Machine-learning estimates, not calculations

When Co migration by the vacancy mechanism in SiC (P63mc) (4H, on Si's site, paired with a vacancy of Si, charge 0) is calculated with surrogate r²SCAN, the migration barrier is 4.12 eV.
We ran ML-predicted r²SCAN on tungsten hopping between interstitial positions in bixbyite Sc2O3 (Ia-3, no. 206) (q=+6) and found that its migration barrier is 2.64 eV.
We ran ML-predicted HSE06 on manganese hopping between interstitial positions in rutile GeO2 (P4_2/mnm, no. 136) (q=+3) and found that its migration barrier is 0.91 eV.
When selenium hopping between interstitial positions in anatase TiO2 (I4_1/amd, no. 141) (q=-2) is calculated with ML-predicted r²SCAN, the migration barrier is 1.23 eV.
When Sb migration by the interstitial mechanism in Si3N4 (P63/m) (β-phase, charge +3) is calculated with ML-HSE06, the migration barrier is 0.36 eV.
When antimony hopping between interstitial positions in α-quartz SiO2 (P3_221, no. 154) (q=+1) is calculated with ML-r²SCAN, the migration barrier is 0.63 eV.
When V_N-mediated Te_N diffusion in wurtzite AlN (P6_3mc, no. 186) (q=+2) is calculated with ML-estimated HSE06, the migration barrier is 4.9 eV.
When nitrogen hopping between interstitial positions in wurtzite BeO (P6_3mc, no. 186) (q=+3) is calculated with surrogate r²SCAN, the migration barrier is 2.23 eV.
When Mo migration by the interstitial mechanism in ZrO2 (P42/nmc) (tetragonal, charge +2) is calculated with estimated HSE06, the migration barrier is 2.26 eV.
We ran surrogate r²SCAN on Si migration by the interstitial mechanism in CaF2 (Fm-3m) (fluorite-type, charge 0) and found that its migration barrier is 0.85 eV.
When indium hopping between interstitial positions in diamond-cubic Si (Fd-3m, no. 227) (q=-1) is calculated with estimated HSE06, the migration barrier is 1.1 eV.
We ran estimated HSE06 on Hf migration by the interstitial mechanism in Cu2O (Pn-3m) (cuprite, charge +3) and found that its migration barrier is 0.9 eV.
When V_Ga-mediated Ni_Ga diffusion in wurtzite GaN (P6_3mc, no. 186) (q=-3) is calculated with ML-predicted HSE06, the migration barrier is 2.17 eV.
We ran ML-estimated HSE06 on Zr migration by the vacancy mechanism in BAs (F-43m) (zinc-blende, on B's site, paired with a vacancy of B, charge -4) and found that its migration barrier is 3.83 eV.
When He migration by the interstitial mechanism in ZnO (P63mc) (wurtzite, charge +2) is calculated with ML-HSE06, the migration barrier is 1.13 eV.
We ran surrogate r²SCAN on selenium hopping between interstitial positions in ordered zinc blende GaInAs2 (P-4m2, no. 115) (q=0) and found that its migration barrier is 0.58 eV.
When V_N-mediated Al_N diffusion in rock salt ZrN (Fm-3m, no. 225) is calculated with ML-r²SCAN, the migration barrier is 4.1 eV.
When germanium hopping between interstitial positions in bixbyite In2O3 (Ia-3, no. 206) (q=+2) is calculated with surrogate r²SCAN, the migration barrier is 1.34 eV.
When V_O-mediated Ga_O diffusion in rutile SnO2 (P4_2/mnm, no. 136) (q=+1) is calculated with surrogate r²SCAN, the migration barrier is 2.63 eV.
We ran surrogate r²SCAN on argon hopping between interstitial positions in zinc blende CdTe (F-43m, no. 216) (q=0) and found that its migration barrier is 0.76 eV.
We ran ML-estimated HSE06 on sulfur hopping between interstitial positions in zinc blende AlAs (F-43m, no. 216) (q=+2) and found that its migration barrier is 1.43 eV.
We ran estimated r²SCAN on V_Mo-mediated Bi_Mo diffusion in bcc Mo (Im-3m, no. 229) and found that its migration barrier is 1.77 eV.
We ran estimated r²SCAN on Br migration by the vacancy mechanism in HfSiO4 (I41/amd) (zircon-type, on O's site, paired with a vacancy of O, charge +1) and found that its migration barrier is 4.28 eV.
We ran ML-estimated HSE06 on tin hopping between interstitial positions in zinc blende ZnTe (F-43m, no. 216) (q=0) and found that its migration barrier is 0.71 eV.
We ran surrogate r²SCAN on V_C-mediated Se_C diffusion in diamond-cubic C (Fd-3m, no. 227) (q=+2) and found that its migration barrier is 9.41 eV.
When platinum hopping between interstitial positions in rock salt MgO (Fm-3m, no. 225) (q=+2) is calculated with ML-predicted r²SCAN, the migration barrier is 1.2 eV.
When Re migration by the vacancy mechanism in GaP (F-43m) (zinc-blende, on Ga's site, paired with a vacancy of Ga, charge -3) is calculated with ML-estimated r²SCAN, the migration barrier is 2.32 eV.
When W migration by the interstitial mechanism in Si2N2O (Cmc21) (orthorhombic, charge +1) is calculated with estimated r²SCAN, the migration barrier is 0.79 eV.
We ran surrogate r²SCAN on ruthenium hopping between interstitial positions in ordered zinc blende SiGe (F-43m, no. 216) (q=+1) and found that its migration barrier is 0.9 eV.
We ran estimated r²SCAN on P migration by the vacancy mechanism in TaN (P-6m2) (WC-type, on Ta's site, paired with a vacancy of Ta) and found that its migration barrier is 3.78 eV.
We ran ML-estimated r²SCAN on ruthenium hopping between interstitial positions in θ-Al2O3 (C2/m, no. 12) (q=+4) and found that its migration barrier is 1.84 eV.
We ran ML-estimated HSE06 on zirconium hopping between interstitial positions in orthorhombic YF3 (Pnma, no. 62) (q=+4) and found that its migration barrier is 2.39 eV.